Estimated by a model fitted to DFT

ML-r2SCAN+rVV10 predicts that the fcc Pt(110)/B20 PdGa(100) interface has a work per unit area to separate the interface into two free surfaces of 3.7 J m-2.

ML-r2SCAN+rVV10 predicts that CuPd(110) on top of C(110) (diamond type) (remark: this method failed its lab check) has a reversible work per unit area to separate the interface into two free surfaces of 3.6 J m-2.

ML-r2SCAN+rVV10 predicts that the L12 HfIr3(100)/tetragonal BaMoO4(001) interface (remark: this method failed a lab check: work of separation) has a work per unit area to separate the interface into two free surfaces of 2 J m-2.

ML-r2SCAN+rVV10 gives the cubic Pd3Sn(111)/hexagonal CuS(0001) interface a work per unit area to separate the interface into two free surfaces of 1.6 J m-2.

ML-r2SCAN+rVV10 predicts that the tetragonal FePt(100)/cubic LaPt2(111) interface has a work per unit area to separate the interface into two free surfaces of 3.3 J m-2.

ML-r2SCAN+rVV10 predicts that the monoclinic Cu2SiSe3(010)/monoclinic Cu2GeSe3(010) interface has a work per unit area to separate the interface into two free surfaces of 1.1 J m-2.

ML-r2SCAN+rVV10 predicts that the orthorhombic Mo2C(010)/orthorhombic GdAlO3(100) interface (remark: this method failed a lab check: work of separation) has a work per unit area to separate the interface into two free surfaces of 2.3 J m-2.

ML-r2SCAN+rVV10 gives P42/mnm MoO2(001) on P-421c Pd4S(001) a work per unit area to separate the interface into two free surfaces of 2.2 J m-2.

ML-r2SCAN+rVV10 predicts that the trigonal Cs2PtC2(10-10)/monoclinic LaTaO4(001) interface has a work per unit area to separate the interface into two free surfaces of 0.7 J m-2.

ML-r2SCAN+rVV10 gives the cubic InSb(110)/monoclinic LaTaO4(001) interface a work per unit area to separate the interface into two free surfaces of 0.4 J m-2.

ML-r2SCAN+rVV10 predicts that Fm-3m Ca(111) on Pm-3m ScRh3(110) has a work per unit area to separate the interface into two free surfaces of 3 J m-2.

ML-r2SCAN+rVV10 predicts that the B2 YAg(110)/fcc Rh(111) interface has a work per unit area to separate the interface into two free surfaces of 3.9 J m-2.